Neural-network predictions for known or invented materials

- cubic NiAl(110) contact on hexagonal SrP(10-10): ML-r2SCAN+rVV10 with HSE06 band edges (remark: this method failed a lab check) electron barrier 0.34 eV
- Fm-3m ZrB12(100) on Pn-3m SiC2N4(111): ML-r2SCAN+rVV10 with HSE06 band edges (remark: this method failed a lab check) electron barrier 2.58 eV